Properties predicted by machine learning for known or invented materials (not calculations)

[ML-r²SCAN+rVV10] amorphous Zn49B32W19 oxide (remark: a learned potential made the glass): material density = 4.96 g/cm3
[ML-r²SCAN+rVV10] amorphous Si71Ti26Ta3 oxide (remark: a learned potential made the glass): material density = 2.65 g/cm3
[ML-r²SCAN+rVV10] Si18.8Mg14.1Al6.2O60.9 glass (remark: a learned potential made the glass): material density = 2.72 g/cm3
[ML-r²SCAN+rVV10] B26.8Sn15.8O28.7N28.7 glass (remark: a learned potential made the glass): material density = 4.04 g/cm3
[ML-r²SCAN+rVV10] arsenic-tellurium-selenium glass (18 at.% As, 38 at.% Te and 44 at.% Se) (remark: a learned potential made the glass): material density = 4.99 g/cm3
[ML-r²SCAN+rVV10] amorphous Hf62Zr38 oxynitride with 17% N (remark: a learned potential made the glass): material density = 8.15 g/cm3
[ML-r²SCAN+rVV10] In18.6Hf17.9O63.6 glass (remark: a learned potential made the glass): material density = 8.18 g/cm3
[ML-r²SCAN+rVV10] amorphous Al70Si30 oxynitride with 23% N (remark: a learned potential made the glass): material density = 2.99 g/cm3